Task: estimate the ML-r2SCAN result for Zn6Ru in R-3m, No. 166.
Answer: widest gap in the phonon density of states 2 cm⁻¹

Task: estimate the ML-r2SCAN result for Li5Pt5Rh4 in Pmma, No. 51.
Answer: widest gap in the phonon density of states 46 cm⁻¹

Q: What does ML-r2SCAN give for La2P3O8S2 in Pnnm, No. 58?
A: The widest gap in the phonon density of states is 178 cm⁻¹.

Q: What does ML-r2SCAN give for GaIr3Ge7 in R-3c, No. 167?
A: The widest gap in the phonon density of states is 0 cm⁻¹.

Q: What does ML-r2SCAN+rVV10 give for CrIn2TeS3 in I-4?
A: The widest gap in the phonon density of states is 37 cm⁻¹.

Task: estimate the ML-r2SCAN result for ZnPt2 in Immm, No. 71.
Answer: widest gap in the phonon density of states 0 cm⁻¹

Task: estimate the ML-r2SCAN+rVV10 result for HoZn3GaTe3S3 in P6_322, No. 182.
Answer: widest gap in the phonon density of states 28 cm⁻¹

Task: estimate the ML-r2SCAN result for Gd2SO6 in P2/c.
Answer: widest gap in the phonon density of states 221 cm⁻¹